Slide 4: the barium tantalum gold oxide Ba2Ta2Au4O13 at a glance
ML-estimated bulk modulus B: 65 gigapascals
# room-temperature ML-estimated bulk modulus B for Co0.9Cu0.1S1.33
value = '125 GPa'